{"compound": "orthorhombic Ba1 Rh1 Sn2", "space_group": "Cmcm", "method": "ML-DFT-r2SCAN", "minimum unscreened plasma energy over polarizations [eV]": 3.01}
{"compound": "monoclinic Br1 Ga8 Ge4 I7", "space_group": "C2/m", "method": "ML-DFT-HSE06", "reflectivity below the band gap": 0.209}
{"compound": "tetragonal As4 Hf1 La2 Rh3", "space_group": "P-4m2", "method": "ML-DFT-r2SCAN", "absorptive part of the interband relative permittivity at 0.5 eV": 36.9}
{"compound": "monoclinic Ba3 Ca1 Mg1 Sr1 Te6", "space_group": "Pm", "system": "T/K = 300", "method": "ML-r2SCAN+rVV10", "median lifetime of heat-carrying phonons [ps]": 11.7}